ML-r2SCAN gives BiCu₇Ti₇As₁₄ (#2) a wavelength (dip in reflectance) of 486 nm.